Estimates, from a fitted model

Columns: ML-estimated bulk modulus B [GPa]; ML-estimated enthalpy of formation ΔH_f [eV per atom]; ML-estimated Debye temperature θ_D [kelvins]; ML-estimated volume per atom [Å³]
RbBaPtC2: 43.3 -0.32 193 26.1
Bi2As2O7: 85 -1.39 296 13.97
PrVMoS6: 61 -1.20 283 20.6
Ga50N2: 62 -0.03 275 18.80
Tb2Zr2O7: 170 -3.84 521 13.25
Y4Mo9O32: 42.4 -2.45 332 15.54
CsDyO2: 86 -2.98 299 18.56
As2PtN: 139 -0.10 296 16.08
InW (Pm-3m): 152 0.22 286 18.90
CsEuFe4P4: 58 -0.74 334 18.54
LiB4: 132 -0.26 1082 8.46
Si0.94Ge0.06O2: 44.0 -3.07 566 12.84
Y2Te2.91Se0.09: 43.7 -1.62 211 32.5
SmAgSn: 69 -0.62 264 24.1
Ti4IrCu3: 147 -0.32 337 14.50
Pt3AlTa2: 258 -0.75 267 15.56